Machine-learning estimates for possibly hypothetical materials.

## AgPF6 (space group Cmce)
ML-HSE06 hybrid DFT results
estimated band gap: 5.5 eV

## Zr3SnGe2 (space group P6/mmm)
ML-r2SCAN meta-GGA results
shear modulus: 57 GPa

## amorphous W17Sn12Se51Te20
ML-r2SCAN meta-GGA results
remark: a learned potential made the glass
static dielectric constant: 17

## MnNi3 on GaN(0001)
ML-r2SCAN with HSE06 band edges results
remark: this method failed a lab check
electron barrier: 1.4 eV

## MgAl3SiP5 (space group Pmn21)
ML-r2SCAN meta-GGA results
static dielectric constant: 10

## Ca2MnNbO6 (space group P1), (110)-oriented surface
ML-RPBE results
adsorption energy of N by RPBE: 1.8 eV

## NiTc2O8 (space group C2/m)
ML-r2SCAN+U+rVV10 results
bulk modulus: 27 GPa

## non-crystalline B–C–H (56 at.% B, 39 at.% C and 5 at.% H, 2.314 g/cc)
ML-r2SCAN+rVV10 results
remark: a learned potential made the glass
formation energy: 0.3 eV/atom

## Ti3Au2Al (space group P4/mmm)
ML-r2SCAN meta-GGA results
shear modulus: 64 GPa

## Ca2RhZrO6 (space group P21/c)
ML-r2SCAN meta-GGA results
remark: without LO-TO splitting
highest zone-center phonon: 751 cm⁻¹

## Y2ZrZn6 (space group P6/mmm)
ML-r2SCAN meta-GGA results
shear modulus: 55 GPa

## film of Co3O4(110) (Fd-3m) on MgSiAs2(001) (I-42d)
ML-r2SCAN+rVV10 with HSE06 band edges results
valence offset (film less substrate): -1.4 eV

## YTa9Ga2N18 (space group Pmm2)
ML-r2SCAN meta-GGA results
electronic permittivity by r2SCAN: 10

## SrCaSn2Rh4O12 (space group P21)
ML-r2SCAN+U results
estimated band gap: 1.2 eV

## CsIn2Al2Sb3Te2 (space group P-4m2), neutral tellurium vacancy (V(Te)), Te-rich limit
ML-r2SCAN+rVV10 results
formation energy: 2.7 eV

## amorphous Hf81Ga19 oxide
ML-r2SCAN+rVV10 results
remark: a learned potential made the glass
Young's modulus: 145 GPa

## Cs4KRbV2O8 (space group P4/mmm)
ML-r2SCAN+U results
electron effective mass: 2.7 electron masses

## Ga0.4375Al0.5625As/Si0.09375Ge0.78125Sn0.125 heterojunction, coherently strained to (001)-oriented Si0.125Ge0.875
ML-HSE06 + SOC results
remark: this method failed a lab check
hole barrier from the first layer into the second: -1.1 eV

## ordered In1.5Ga0.5O3 (space group R-3), nitrogen incorporated on the oxygen sublattice (N(O))
ML-HSE06 hybrid DFT results
remark: further charges may be stable
transition level above valence band (+1/0): 1.2 eV

## CsBaNaLiBr5 (space group P-1)
ML-r2SCAN+rVV10 results
formation energy: -2.1 eV per atom

## K2PdBr4 (space group P4/mmm), (100)-oriented surface, from the bulk band edges
ML-HSE06 hybrid DFT results
ionization energy: 5.5 eV

## Mg3Ag5In (space group P63/mcm), Mg_Ag–Ag_Mg double antisite, charge: 0
ML-r2SCAN meta-GGA results
energy to exchange two nearby atoms: 0.3 eV

## amorphous P0.9Zr0.1O1.55 on monolayer WSe2
ML-r2SCAN with hybrid band edges results
remark: a learned potential made the glass; this method failed a lab check
electron barrier: 2.1 eV

## TiSbTlS4 (space group P21), (001)-oriented surface, from the bulk band edges
ML-r2SCAN+rVV10 results
ionization energy: 4.9 eV

## Zr4RhGe (space group I422), (101) surface
ML-r2SCAN meta-GGA results
surface energy: 1.8 J/m²

## MgTe/Hg0.625Cd0.375S0.125Te0.875 on MgTe(001)
ML-HSE06 + SOC results
remark: this method failed a lab check
electron barrier from the first layer into the second: -1.6 eV

## HfSr2SeS3 (space group Pnma)
ML-r2SCAN+rVV10 results
shear modulus: 28 GPa

## Ti3AlC(100) (Pm-3m) on top of TiH2(112) (I4/mmm)
ML-r2SCAN+rVV10 results
remark: this method failed a lab check
work of separation: 3.3 J/m²

## Dy2BeSi2 (space group P4/mbm)
ML-r2SCAN meta-GGA results
phonon-limited resistivity at 300 K: 36 μΩ cm

## Hf2Fe (space group Fd-3m)
ML-r2SCAN meta-GGA results
formation energy: 0.0 eV per atom

## non-crystalline Ti0.34Y0.33Si0.18Ta0.15O1.91
ML-HSE06 hybrid DFT results
remark: a learned potential made the glass
estimated gap with tail states: 4.5 eV

## HfTaIr6B8 (space group P-6)
ML-r2SCAN meta-GGA results
plasma frequency: 2.9 eV